Surrogate-model predictions

We ran surrogate HSE06 on Y on the Ga sublattice and a single Cd atom replacing Ga side by side in wurtzite GaN and found that its binding energy in the neutral charge state is 0.04 eV.
We ran surrogate HSE06 on a complex of a Mg atom occupying a C site and a Cl_i interstitial in 3C-SiC (remark: shallow levels aren't counted) and found that its 0/-1 thermodynamic level (from VBM) is 1.43 eV.
We ran estimated HSE06 on Mn on interstitial sites [+1] in GaP (zinc-blende) and found that its diffusion barrier is 0.55 eV.
When Ge_Zn + V_Zn complex in charge state 0 in ZnS (zinc-blende) is calculated with ML-estimated HSE06, the long-range migration barrier is 1.93 eV.
We ran surrogate HSE06 on the nearest-neighbour pair of the Lu-on-Si substitution and Na at a site normally held by Si in α-quartz SiO2 (remark: shallow levels aren't counted) and found that its -1/-2 level relative to the VBM is 3.09 eV.
We ran estimated HSE06 hybrid DFT on Ge on Zr's site next to interstitial vanadium (V, which isn't a vacancy) in monoclinic ZrO2 (space group P21/c) (remark: shallow levels aren't counted) and found that its (−2/−1) defect level above the top of the valence band is 4.62 eV.
When Ti on C's site next to interstitial Cu in diamond is calculated with ML-HSE06, the Fermi-level-dependent binding energy at the valence band's top is 0.48 eV.
When migration of interstitial bromine in SnO2 (space group P42/mnm) (rutile, charge +3) is calculated with ML-predicted r2SCAN, the hopping barrier for long-range diffusion is 1.19 eV.